Rough figures, taken from calculations and perturbed at random.

The entry for the YZn12/AlGaN2(10-10) interface (remark: this method failed its lab check) records the approximate r2SCAN with HSE06 band edges EF − Ev at the interface as 1.7 eV.
Result for the yttrium/SiGe(100) interface, approximate r2SCAN with HSE06 band edges level, EF − Ev at the interface: about 0.40 eV.
Q: What is the approximate r2SCAN+rVV10 with HSE06 band edges EF − Ev at the interface for the Zr5Al3C(0001)/gallium antimonide (111)A interface (remark: this method failed a lab check: a barrier's change between two metals on one substrate)? A: 0.4 eV.
For TaNi2Ga on F-terminated diamond(111) (remark: this method failed its lab check), approximate r2SCAN with HSE06 band edges gives the EF − Ev at the interface as about 4.43 eV.
The approximate r2SCAN with HSE06 band edges functional places the EF − Ev at the interface for the divanadium carbide/silicon(111) interface (remark: this method failed its lab check) at about 0.91 eV.
Checked the approximate r2SCAN+rVV10 with HSE06 band edges EF − Ev at the interface for P63/mmc Ru(0001) on P-4m2 InGaP2(100) [zincblende (110)] (remark: this method failed a lab check: a barrier's change between two metals on one substrate) and got 0.68 eV.
